ZrIr2 on diamond(001) by ML-r²SCAN with HSE06 band edges (remark: this method failed a lab check) -> electron barrier 4.13 eV